According to ML-r²SCAN+rVV10, Zn<sub>0.96</sub>Si<sub>0.04</sub>O<sub>x</sub> glass (remark: a learned potential made the glass) has an avg. bond length of 1.97 Å.

According to ML-r²SCAN, monoclinic SmZnCu<sub>6</sub>Pb (space group C2/m) has an electronic DOS at the Fermi energy of 0.38 per eV per atom.

At the ML-r²SCAN and HSE06 level, BaGeRhO6 (space group P312) shows a stiffness coefficient c<sub>33</sub> of 116 GPa.

According to ML-r²SCAN+rVV10, Ba2ScTiSe6 (space group P-3m1) has an electronic DOS at the Fermi energy of 0.37 per eV per atom.

According to ML-r²SCAN+U+rVV10, CsNiCl3 (space group P63/mmc) (at 300 K) has a frequency ω at which the normalized cumulative κ<sub>L</sub> reaches 50% of 60 cm^-1.

At the ML-r²SCAN level, tetragonal SrPdTe<sub>5</sub> (space group P4/mmm) shows an imaginary part of the dielectric constant due to interband transitions at 1.5 eV of 16.

At the ML-r²SCAN level, orthorhombic AgPdPaS<sub>4</sub> (space group Imma) shows a stiffness coefficient c<sub>12</sub> of 52 GPa.

According to ML-r²SCAN + spin-orbit coupling, orthorhombic Ag<sub>20</sub>S<sub>3</sub>Cl<sub>8</sub>O<sub>3</sub> (space group Pna2<sub>1</sub>) has a CB spin-splitting coefficient α of 0.087 eV Å.

According to ML-r²SCAN, Nb2CAs (space group P63/mmc) has a longitudinal acoustic velocity of 7.1 km s⁻¹.

At the ML-r²SCAN + spin-orbit coupling level, monoclinic Rb<sub>2</sub>TeSe<sub>4</sub> (space group C2/m) shows a CB spin splitting of 0 meV.

According to ML-r²SCAN+rVV10, C14H26Cu2As4O10 (space group P-1) has a predicted direct band gap deformation potential ∂E<sub>g</sub>,dir/∂ln V of 0.5 eV.

According to ML-r²SCAN, orthorhombic Er<sub>6</sub>Ni<sub>2</sub>Sn (space group Immm) (remark: 4f moments left out) has a degree of spin polarisation at the Fermi energy of -1 %.

According to ML-HSE06, monoclinic Sm<sub>4</sub>PtO<sub>8</sub> (space group C2/m) has a normal-incidence reflectivity from ε<sub>∞</sub> of 0.13.

According to ML-r²SCAN, Ta3As2 (space group P4/mbm) has a cohesion energy of 6.4 eV/atom.

According to ML-r²SCAN, FeCo2Pd4 (space group I4/mmm) has a bulk resistivity times mean free path along the axis where the product is largest of 13 ×10⁻¹⁶ Ω m².

According to ML-r²SCAN, orthorhombic Ba<sub>9</sub>Sr<sub>3</sub>MgBiPt<sub>2</sub> (space group Cmmm) has an imaginary part of the dielectric constant due to interband transitions at 5 eV of 2.9.